# Approximate values from a learned model for real and hypothetical materials

ML-r²SCAN gives SrCa3Sn4O12 [Pm] a highest polar longitudinal frequency of 731 cm-1. ML-r²SCAN+U and HSE06 predicts that the calcium iron ruthenium oxide Ca4FeRuO8 [P-1] has a highest polar longitudinal frequency of 768 cm-1. ML-r²SCAN predicts that CsBMo2O8 [P2/c] has a highest polar longitudinal frequency of 1148 cm-1. ML-r²SCAN+U and HSE06 gives GeCuF6 [R-3] a highest polar longitudinal frequency of 700 cm-1. ML-r²SCAN+rVV10 and r²SCAN gives the barium scandium telluride BaSc2Te4 [Pnma] a highest polar longitudinal frequency of 255 cm-1. ML-r²SCAN gives the strontium copper scandium selenide SrCuScSe3 [P21/m] a highest polar longitudinal frequency of 280 cm-1. ML-r²SCAN+rVV10 and r²SCAN gives Cs2SnCl4 [C2/m] a highest polar longitudinal frequency of 229 cm-1. ML-r²SCAN+U and HSE06 predicts that CaP2O6 [C2/c] has a highest polar longitudinal frequency of 1347 cm-1. ML-r²SCAN gives the yttrium indium nitride YIn3N4 [Cm] a highest polar longitudinal frequency of 620 cm-1. ML-r²SCAN+rVV10 and r²SCAN gives the scandium cadmium cobalt iodide Sc7Cd9CoI27 [P21] a highest polar longitudinal frequency of 249 cm-1. ML-r²SCAN gives the strontium yttrium gallium sulfide Sr2YGaS5 [Cmc21] a highest polar longitudinal frequency of 393 cm-1. ML-r²SCAN+rVV10 and r²SCAN predicts that ZnInAlTeSe3 [P1] has a highest polar longitudinal frequency of 374 cm-1.